WMoSe4 [P-6m2], H at an interstitial site by ML-HSE06 (remark: further charges may be stable) → acceptor ionization energy (0/-) 1.43 eV
LiH2C3SN5 [R3m], interstitial S by ML-r2SCAN with HSE06 band edges (remark: further charges may be stable) → acceptor ionization energy (0/-) 3.39 eV
Cu2Al2O3S [C2], Cu-site vacancy by ML-HSE06 (remark: further charges may be stable) → acceptor ionization energy (0/-) 0.41 eV
BeZnSi2As4 [I-4], As-site vacancy by ML-DD-RSH-CAM (remark: further charges may be stable) → acceptor ionization energy (0/-) 0.80 eV
CaSe [Fm-3m], Na substituting for Ca by ML-HSE06 (remark: further charges may be stable) → acceptor ionization energy (0/-) 0.11 eV
Ba2YSbO6 [Fm-3m], Mg substituting for Y by ML-r2SCAN with HSE06 band edges (remark: further charges may be stable) → acceptor ionization energy (0/-) 0.80 eV
Fr4BaAg3SbAs2 [P63/mmc], Ag-site vacancy by ML-HSE06 (remark: further charges may be stable) → acceptor ionization energy (0/-) 0.27 eV
HfO2 [P21/c], Sc substituting for Hf by ML-r2SCAN (remark: further charges may be stable) → acceptor ionization energy (0/-) 0.70 eV
NaNO [P21/c], Cu on O's site by ML-HSE06 (remark: further charges may be stable) → acceptor ionization energy (0/-) 3.55 eV
Cu2ZnSnSeS3 [P1], Mn substituting for Sn by ML-HSE06 (remark: further charges may be stable) → acceptor ionization energy (0/-) 0.29 eV
MgScInS4 [P2/c], As substituting for S by ML-HSE06 (remark: further charges may be stable) → acceptor ionization energy (0/-) 1.06 eV
Pr3TaO4Cl6 [P63/m], Eu substituting for Cl by ML-r2SCAN with HSE06 band edges (remark: further charges may be stable; 4f levels left out) → acceptor ionization energy (0/-) 4.49 eV
Sc4InN5 [I4/mmm], native Sc interstitial by ML-r2SCAN with HSE06 band edges (remark: further charges may be stable) → acceptor ionization energy (0/-) 1.48 eV
ZnSnO3 [R-3], Li substituting for Zn by ML-r2SCAN with HSE06 band edges (remark: further charges may be stable) → acceptor ionization energy (0/-) 0.80 eV
Po2SeS3 [P-421c], Po antisite on the S site by ML-HSE06 (remark: further charges may be stable) → acceptor ionization energy (0/-) 0.95 eV
FrTbMgS3 [Cmcm], Tb antisite on the Fr site by ML-r2SCAN+rVV10 with HSE06 band edges (remark: further charges may be stable; 4f levels left out) → acceptor ionization energy (0/-) 3.66 eV